ML estimates for materials that may not exist (not calculations):

We ran ML-r2SCAN with HSE06 band edges on O vacancy in Sr4InGaSb2O12 (I4/m) (remark: further charges may be stable) and found that its E(+/0) - E_VBM is 2.48 eV.

When a gallium-on-sulfur antisite defect in lithium gallium sulfide (LiGaS2) (I-42d) is calculated with ML-HSE06 (remark: further charges may be stable), the E(+/0) - E_VBM is 2.28 eV.